Rough figures, taken from calculations and perturbed at random

Task: estimate the approximate DFT-r2SCAN result for Mo_i diffusion in monoclinic HfO2 (doubly positive, unpaired electrons: 2).
Answer: E_mig along [1 0 1] 3.11 eV

Q: What does approximate DFT-HSE06 give for a B–vacancy defect pair (B_Al–V_Al) in wurtzite AlN in P63mc, no. 186 (remark: B_Al–v_Al(+3) can rearrange into a lower defect; the host may rearrange around B_Al–v_Al(+3); B_Al–v_Al can rearrange into a lower defect)?
A: The (3+/1+) charge transition level above the VBM is 0.53 eV.

Q: What does approximate DFT-HSE06 give for a Sn–F defect pair (Sn_Ga–F_i) in wurtzite GaN in P63mc, no. 186 (remark: F_i can rearrange into a lower defect)?
A: The binding energy for Fermi level at the conduction band minimum (energy cost of separating the pair) is 0.96 eV.

Task: estimate the approximate DFT-HSE06 result for a Ti–O defect pair (Ti_Zr–O_i) in monoclinic ZrO2 in P21/c, no. 14 (remark: the host may rearrange around Ti_Zr(+2)).
Answer: binding energy for Fermi level at the host's own trapped hole's level (energy cost of separating the pair) 0.25 eV